# Output of a DFT surrogate for possibly hypothetical materials (not simulated directly)

Cs11As4AuBr27 (space group P-3m1) was studied in ML-r2SCAN+rVV10, where its predicted band gap equals 0.11 eV.